Estimates, from a fitted model

Columns: ML-estimated volume per atom V₀ [Å³/atom]; ML-estimated thermal conductivity [W/mK]
Ba1.5Sr1.5LuB3O9: 13.42 1.69
H8WC3F2Br4O2: 14.79 1.22
RbAlCl4 (No. 62): 30.6 0.76
LiGaI4: 37.2 0.90
AlIrPt: 14.13 10.8
Y10Al3Pt: 27.5 1.20
Na3GdCl6: 25.3 1.21
Cs3Y10C4Br21: 30.7 0.77
Hf4H2IN2S2: 15.79 14.0
Mo2H4S4N6Cl5: 17.77 1.70
Li2GeH16Se3O8 (P21/c): 11.06 1.53
BaZnSe2H7: 15.26 1.38
Sr2Al2H2I10O (No. 64): 35.1 0.54
La6SeI10: 39.6 0.59
Gd2O4SeSi (No. 57): 14.54 2.23
ZnHCl: 18.88 1.94
YLaSi2O7: 13.02 2.40
BH5I4N2: 20.8 1.22
K2Na3Al3Se7: 27.3 0.90
W0.94Mo0.06O3: 13.85 6.4
C6H6BO4P: 10.93 1.83
InCSNCl: 21.1 1.45
Gd0.95Ho0.05 (P63/mmc): 32.9 6.6
C10SCl7: 17.89 2.25